Formula, Symmetry, Method, Remark, Result
"KTa0.5Nb0.5O3/KTa0.25Nb0.75O3 interface, (001) orientation, at the in-plane lattice constant of SrZr0.25Sn0.75O3", -, an ML model of a dielectric-dependent hybrid with spin–orbit coupling, this method failed a lab check, CBM of KTa0.25Nb0.75O3 relative to KTa0.5Nb0.5O3 -0.22 eV
monoclinic ordered SnI1.75Br0.25, Cc, ML-HSE06, -, estimated band-gap energy 2.37 eV